Surrogate-model predictions

cubic YPd3 (111) on top of tetragonal SnF4 (001) by estimated r²SCAN+rVV10 (remark: this method failed a lab check: work of separation) => work of separation 0.95 J/m^2
orthorhombic SrSnO3 (001) on top of rhombohedral AlF3 (11-20) by estimated r²SCAN+rVV10 => work of separation 1.55 J/m^2
P4/mmm MnGa(001) on Pa-3 PdAs2(110) by estimated r²SCAN+rVV10 => work of separation 2.83 J/m^2
Cr(110) on HfSi(210) (FeB structure) by estimated r²SCAN+rVV10 (remark: this method has passed no lab check, and failed one on pairs that react) => work of separation 3.67 J/m^2
Al3Sc (111) in contact with Y2Si2O7 (111) by estimated r²SCAN+rVV10 (remark: this method failed a lab check: a work of adhesion's change between two substrates) => work of separation 0.98 J/m^2
P63/mmc TaS2(0001) on Pmmn Ag3Sn(100) by estimated r²SCAN+rVV10 => work of separation 0.96 J/m^2
tetragonal BaTiO3 (110) on top of orthorhombic PtO2 (010) by estimated r²SCAN+rVV10 => work of separation 1.69 J/m^2
tetragonal MoSi2 (101) on top of orthorhombic YF3 (010) by estimated r²SCAN+rVV10 (remark: this method failed a lab check: work of separation) => work of separation 0.33 J/m^2
hexagonal Mg (0001) on top of tetragonal K2PdCl4 (100) by estimated r²SCAN+rVV10 (remark: this method failed a lab check: work of separation) => work of separation 0.46 J/m^2
I41md NbP(001) on Pm-3n Cr3Si(100) by estimated r²SCAN+rVV10 => work of separation 4.45 J/m^2
cubic ThN (111) on top of hexagonal Er (10-10) by estimated r²SCAN+rVV10 => work of separation 3.05 J/m^2
Pm-3m TiIr3(110) on P63/mmc Sr(0001) by estimated r²SCAN+rVV10 => work of separation 3 J/m^2
Pt3Sn (111) in contact with Si-terminated RuSi (111) by estimated r²SCAN+rVV10 (remark: this method has passed no lab check, and failed one on pairs that react) => work of separation 3.26 J/m^2
cubic VN (100) on top of tetragonal PrOCl (001) by estimated r²SCAN+rVV10 (remark: this method failed a lab check: work of separation) => work of separation 0.49 J/m^2
tetragonal BaHfN2 (001) on top of cubic NaBr (100) by estimated r²SCAN+rVV10 => work of separation 0.65 J/m^2
cubic Co2FeAl (110) on top of monoclinic Ta2Se3 (10-1) by estimated r²SCAN+rVV10 => work of separation 1.44 J/m^2
rhombohedral Sb (0001) on top of cubic GaP (110) by estimated r²SCAN+rVV10 (remark: this method failed a lab check: work of separation) => work of separation 0.4 J/m^2
Pm-3m ZrRu(100) on Fm-3m Au(100) by estimated r²SCAN+rVV10 => work of separation 3.92 J/m^2
monoclinic NdNbO4 (010) on top of rhombohedral NaInSe2 (01-12) by estimated r²SCAN+rVV10 => work of separation 0.49 J/m^2
cubic NdCd (100) on top of tetragonal TiAl (001) by estimated r²SCAN+rVV10 => work of separation 2.8 J/m^2
cubic SrMg (100) on top of cubic CdSe (110) by estimated r²SCAN+rVV10 (remark: this method failed a lab check: work of separation) => work of separation 2.01 J/m^2
orthorhombic GdAlO3 (001) on top of monoclinic LiTa3O8 (110) by estimated r²SCAN+rVV10 => work of separation 1.94 J/m^2
Pm-3m HoTl(110) on P4/nmm CuMnAs(001) by estimated r²SCAN+rVV10 => work of separation 2.66 J/m^2
Pm-3m NdCd(100) on Fm-3m ErSb(100) by estimated r²SCAN+rVV10 => work of separation 1.73 J/m^2